Estimated by a model fitted to DFT

With surrogate r²SCAN+rVV10, we obtain for molybdenum(111)/aluminum(111) an interfacial work of separation of 3.96 J/m². Calculations on cubic zinc sulfide (110)/strontium hydride (100) with surrogate r²SCAN+rVV10 yield an interfacial work of separation of 1.08 J/m². With surrogate r²SCAN+rVV10, we obtain for nickel monoaluminide (110)/iron platinum (101) an interfacial work of separation of 3.78 J/m². With surrogate r²SCAN+rVV10, we obtain for Co2MnAl(100)/bismuth oxyfluoride (001) (remark: this method failed a lab check: work of separation) an interfacial work of separation of 1.36 J/m². With surrogate r²SCAN+rVV10, we obtain for tantalum dioxide (110)/silver(111) an interfacial work of separation of 0.92 J/m². Calculations on YPt2(100)/lanthanum stannate (100) with surrogate r²SCAN+rVV10 (remark: this method failed a lab check: work of separation) yield an interfacial work of separation of 4.6 J/m². Calculations on Pt3Si(10-1)/lithium bromide (110) with surrogate r²SCAN+rVV10 (remark: this method failed a lab check: work of separation) yield an interfacial work of separation of 0.68 J/m². With surrogate r²SCAN+rVV10, we obtain for silver indium selenide (101)/tungsten diselenide (0001) an interfacial work of separation of 0.22 J/m². Calculations on PrMg(100)/nickel subsulfide (10-11) with surrogate r²SCAN+rVV10 yield an interfacial work of separation of 2.97 J/m². With surrogate r²SCAN+rVV10, we obtain for silicon disulfide (110)/gallium phosphide (110) an interfacial work of separation of 0.18 J/m². Calculations on SrSn2As2(0001)/hafnium digermanide (010) with surrogate r²SCAN+rVV10 yield an interfacial work of separation of 1.05 J/m². With surrogate r²SCAN+rVV10, we obtain for tantalum diboride (0001)/MgB9N(0001) (remark: this method failed a lab check: work of separation) an interfacial work of separation of 4.31 J/m². Calculations on P4/mmm PdHg(101) on R-3m Ba2PCl(0001) with surrogate r²SCAN+rVV10 (remark: this method failed a lab check: work of separation) yield an interfacial work of separation of 0.46 J/m². Calculations on P63/mmc Zn(0001) on R-3m Sb(0001) with surrogate r²SCAN+rVV10 yield an interfacial work of separation of 0.55 J/m². Calculations on hafnium monosilicide (210)/YbHg(110) with surrogate r²SCAN+rVV10 yield an interfacial work of separation of 2.06 J/m². Calculations on titanium(0001)/cobalt disilicide (110) with surrogate r²SCAN+rVV10 yield an interfacial work of separation of 4.84 J/m².